Machine-learning estimates, not calculations

When Si_Zr–Sn_Zr in m-zirconium oxide is calculated with surrogate HSE, the binding energy (positive if they attract) (between neutral defects) is 0.31 eV.
We ran ML-predicted HSE on S_Si–Ti_Si in diamond cubic elemental silicon and found that its binding energy (positive if they attract) (Fermi level at mid-gap) is 0.78 eV.
When Ag_Hf–Ga_Zr in hafnium zirconate (HfZrO4) [Pc] (ordered mixed crystal) is calculated with ML-predicted HSE, the binding energy (positive if they attract) (Fermi level at mid-gap) is -0.14 eV.
When Ge_Si–K_i in zinc-blende carborundum is calculated with ML-predicted HSE, the binding energy (positive if they attract) (between neutral defects) is 0.06 eV.
We ran estimated HSE on Be_i–Na_i in rutile stannic oxide and found that its binding energy (positive if they attract) (Be_i(+2) + Na_i(+1) + 2 e⁻ → Be_i–Na_i(+1)) is -0.29 eV.
We ran estimated HSE on Mn_Ga–Y_Ga in hexagonal gallium(III) nitride and found that its binding energy (positive if they attract) (Mn_Ga(-1) + Y_Ga(0) → Mn_Ga–Y_Ga(-1)) is 0.08 eV.
We ran ML-predicted HSE on Cu_Ga–Re_Ga in β-gallia and found that its binding energy (positive if they attract) (Cu_Ga(0) + Re_Ga(+2) → Cu_Ga–Re_Ga(+2)) is 1.25 eV.
We ran ML-HSE on As_O–Na_Cu in dicopper oxide (Cu2O) [Pn-3m] and found that its binding energy (positive if they attract) (between neutral defects) is 0.03 eV.
We ran ML-estimated HSE on C_O–Sn_Ti in rutile titania [P42/mnm] and found that its binding energy (positive if they attract) (C_O(+6) + Sn_Ti(0) → C_O–Sn_Ti(+6)) is 0.08 eV.
We ran ML-HSE on Be on B's site next to Si on N's site in h-BN [P63/mmc] and found that its binding energy (positive if they attract) (Fermi level at the valence band's top) is 4.81 eV.
We ran ML-estimated HSE on S_O–Te_O in alpha-aluminium oxide [R-3c] and found that its binding energy (positive if they attract) (Fermi level at the conduction band's bottom) is 0.52 eV.
We ran ML-predicted HSE on Ga_Si–Mg_Ge in zinc-blende SiGe [F-43m] (ordered mixed crystal) and found that its binding energy (positive if they attract) (Ga_Si(-1) + Mg_Ge(0) → Ga_Si–Mg_Ge(-1)) is 0.49 eV.